Surrogate-model predictions

## I-4 ZnGa2Te4(100) on Fdd2 Ba3P4(110)
ML-r²SCAN+rVV10 results
work of separation: 0.8 J m-2

## Nb(110) on ThO2(111) (fluorite structure)
ML-r²SCAN+rVV10 results
remark: this method failed a lab check: a work of adhesion's change between two substrates
work of separation: 1.5 J m-2

## orthorhombic RuGa₂(001)/cubic KMgF₃(100) interface
ML-r²SCAN+rVV10 results
work of separation: 0.6 J m-2

## Fd-3m CoAl2O4(100) on P-4m2 Si3Ge(110) [diamond structure (100)]
ML-r²SCAN+rVV10 results
work of separation: 2.7 J m-2

## orthorhombic ZrSi₂(021)/cubic MgAu(110) interface
ML-r²SCAN+rVV10 results
work of separation: 1.9 J m-2

## P-3m1 CaZn2As2(10-11) on P2/c GdTaO4(010)
ML-r²SCAN+rVV10 results
work of separation: 0.6 J m-2

## cubic CuAu₃(100)/rhombohedral Al₂O₃(0001) interface
ML-r²SCAN+rVV10 results
remark: this method failed a lab check: work of separation
work of separation: 1.2 J m-2

## hexagonal AlB₂(101̄2)/tetragonal BaZrN₂(001) interface
ML-r²SCAN+rVV10 results
remark: this method failed a lab check: work of separation
work of separation: 1.4 J m-2

## Pm-3m Ni3Si(100) on P-3m1 SnSe2(0001)
ML-r²SCAN+rVV10 results
remark: this method failed a lab check: work of separation
work of separation: 3 J m-2

## hexagonal Zr₅Al₃C(101̄0)/orthorhombic LaInO₃(100) interface
ML-r²SCAN+rVV10 results
remark: this method failed a lab check: work of separation
work of separation: 3.2 J m-2

## cubic ZrN(100)/cubic TbMg(110) interface
ML-r²SCAN+rVV10 results
work of separation: 1.9 J m-2

## tetragonal Ag₂ZnSnS₄(001)/cubic NaCl(100) interface
ML-r²SCAN+rVV10 results
work of separation: 0.4 J m-2

## hexagonal Zr(0001)/cubic Cu(110) interface
ML-r²SCAN+rVV10 results
work of separation: 3.6 J m-2

## P6/mmm YbSi2(11-21) on Fm-3m Ir2P(110)
ML-r²SCAN+rVV10 results
work of separation: 3.4 J m-2

## orthorhombic IrSi(010)/hexagonal Pd₂Si(0001) interface
ML-r²SCAN+rVV10 results
work of separation: 3.2 J m-2

## Cu(001) on a TiN(110) (rock salt structure) substrate
ML-r²SCAN+rVV10 results
remark: this method has passed no lab check, and failed one on pairs that react
work of separation: 2.9 J m-2

## cubic V₃Ge(110)/cubic NbRh₃(110) interface
ML-r²SCAN+rVV10 results
work of separation: 6.2 J m-2

## Fm-3m Yb(111) on P-6m2 NbN(10-11)
ML-r²SCAN+rVV10 results
work of separation: 2.2 J m-2

## tetragonal TiGa₃(112)/orthorhombic SrCaSi(001) interface
ML-r²SCAN+rVV10 results
remark: this method failed a lab check: work of separation
work of separation: 1.5 J m-2

## trigonal NiTe₂(0001)/cubic Co₂MnAl(111) interface
ML-r²SCAN+rVV10 results
work of separation: 2.8 J m-2

## orthorhombic Co₂Si(100)/hexagonal AuSn(101̄0) interface
ML-r²SCAN+rVV10 results
work of separation: 2.7 J m-2

## cubic VIr₃(110)/rhombohedral Bi₂Te₃(0001) interface
ML-r²SCAN+rVV10 results
remark: this method failed a lab check: work of separation
work of separation: 2.2 J m-2

## TiO₂(112) (I4₁/amd)/trigonal CaI₂(0001) interface
ML-r²SCAN+rVV10 results
work of separation: 0.2 J m-2

## cubic TiC(100)/trigonal ZrTe₂(0001) interface
ML-r²SCAN+rVV10 results
work of separation: 0.4 J m-2

## orthorhombic NiSb₂(010)/orthorhombic Ta₃S₂(010) interface
ML-r²SCAN+rVV10 results
work of separation: 0.4 J m-2

## tetragonal Cu₂CdSnTe₄(103)/orthorhombic ZnCl₂(100) interface
ML-r²SCAN+rVV10 results
work of separation: 0.4 J m-2

## cubic YPt₂(100)/cubic LaMg₂(100) interface
ML-r²SCAN+rVV10 results
work of separation: 2.8 J m-2

## W(100) (Pm3̄n)/cubic Bi₂Ir₂O₇(100) interface
ML-r²SCAN+rVV10 results
work of separation: 4.7 J m-2

## Fd-3m LuIr2(111) on P6422 TaSi2(0001)
ML-r²SCAN+rVV10 results
work of separation: 5.2 J m-2

## orthorhombic RuSb₂(010)/cubic KZnF₃(100) interface
ML-r²SCAN+rVV10 results
work of separation: 0.5 J m-2

## TiSi₂(001) (Cmcm)/rhombohedral Bi₄Te₃(101̄1) interface
ML-r²SCAN+rVV10 results
remark: this method failed a lab check: work of separation
work of separation: 1.2 J m-2

## Al(001) on a CaZrO₃(001) (orthorhombic perovskite structure) substrate
ML-r²SCAN+rVV10 results
remark: this method failed a lab check: a work of adhesion's change between two substrates
work of separation: 1.4 J m-2